Surrogate-model predictions

formula & method & work of separation [J/m²] \\
\hline
cubic NaCl(110) on an orthorhombic Rb2ZnCl4(001) substrate & ML-predicted r2SCAN+rVV10 & 0.38 \\